Estimated by a model fitted to DFT

Q: What does surrogate r²SCAN+rVV10 give for the hexagonal Nb3Te4(10-10)/tetragonal W5Si3(101) interface?
A: The interfacial work of separation is 2.11 J/m2.

Task: estimate the surrogate r²SCAN+rVV10 result for the hexagonal NbSi2(0001)/fcc Co(111) interface.
Answer: interfacial work of separation 4.27 J/m2

Task: estimate the surrogate r²SCAN+rVV10 result for the cubic Rb2O(100)/trigonal BaMg2Sb2(10-11) interface.
Answer: interfacial work of separation 0.28 J/m2

Q: What does surrogate r²SCAN+rVV10 give for the orthorhombic PdSi(101)/orthorhombic La4O4Se3(100) interface (remark: this method failed a lab check: work of separation)?
A: The interfacial work of separation is 0.69 J/m2.

Task: estimate the surrogate r²SCAN+rVV10 result for CuAu(101) deposited on SrO(001) (remark: this method failed a lab check: a work of adhesion's change between two substrates).
Answer: interfacial work of separation 0.9 J/m2

Task: estimate the surrogate r²SCAN+rVV10 result for the hexagonal Mg(10-11)/tetragonal TiAl3(101) interface.
Answer: interfacial work of separation 2.1 J/m2

Q: What does surrogate r²SCAN+rVV10 give for the C15 PrMg2(111)/cubic ZrO2(111) interface (remark: this method failed a lab check: work of separation)?
A: The interfacial work of separation is 1.34 J/m2.

Task: estimate the surrogate r²SCAN+rVV10 result for Cmce Ga(111) on Cmcm NiB(010).
Answer: interfacial work of separation 2.22 J/m2